ML estimates for materials that may not exist (not first-principles results).

NaAgXeO$_2$ [P2$_1$/c], for T = 300 K by ML-r2SCAN → heat-capacity-weighted mean anharmonic linewidth relative to frequency (%) 5.2
Sr$_2$CaSe$_3$ [P$\bar{3}$m1], for T = 300 K by ML-r2SCAN+rVV10 → heat-capacity-weighted mean anharmonic linewidth relative to frequency (%) 0.7
CuZn$_2$BiS$_4$ [I$\bar{4}$2m], for T = 300 K by ML-r2SCAN → heat-capacity-weighted mean anharmonic linewidth relative to frequency (%) 2.7
C$_3$H$_7$O$_5$P [P2$_1$/c], for T = 300 K by ML-r2SCAN → heat-capacity-weighted mean anharmonic linewidth relative to frequency (%) 6.3
BaRaZn2TeSeO2 [P21], at 300 K by ML-r2SCAN → heat-capacity-weighted mean anharmonic linewidth relative to frequency (%) 2.7
Ba4AlTaO8 [P21/c], at 300 K by ML-r2SCAN → heat-capacity-weighted mean anharmonic linewidth relative to frequency (%) 3.3
Ba3YInS6 [R-3c], at 300 K by ML-r2SCAN+rVV10 → heat-capacity-weighted mean anharmonic linewidth relative to frequency (%) 2.4
magnesium fluoride (MgF$_2$) [Pnma], for T = 300 K by ML-r2SCAN → heat-capacity-weighted mean anharmonic linewidth relative to frequency (%) 2.0
ZnGa$_2$SeS$_3$ [P1], for T = 300 K by ML-r2SCAN → heat-capacity-weighted mean anharmonic linewidth relative to frequency (%) 0.9
LaEu3Zn2O8 [I41/amd], at 300 K by ML-r2SCAN → heat-capacity-weighted mean anharmonic linewidth relative to frequency (%) 3.4
LiAlN$_2$ [P6$_3$/mmc], for T = 300 K by ML-r2SCAN → heat-capacity-weighted mean anharmonic linewidth relative to frequency (%) 1.3
Ba$_3$BiAs [Pmmn], for T = 300 K by ML-r2SCAN+rVV10 → heat-capacity-weighted mean anharmonic linewidth relative to frequency (%) 4.8
SrCaGa$_4$Te$_8$ [Cccm], for T = 300 K by ML-r2SCAN+rVV10 → heat-capacity-weighted mean anharmonic linewidth relative to frequency (%) 2.9
Ca$_2$Se$_3$ [I4$_1$md], for T = 300 K by ML-r2SCAN+rVV10 → heat-capacity-weighted mean anharmonic linewidth relative to frequency (%) 3.8
K$_2$SnP$_4$O$_{12}$ [I$\bar{4}$], for T = 300 K by ML-r2SCAN → heat-capacity-weighted mean anharmonic linewidth relative to frequency (%) 6.0
CuCd2InBr4 [Cm], at 300 K by ML-r2SCAN → heat-capacity-weighted mean anharmonic linewidth relative to frequency (%) 7.9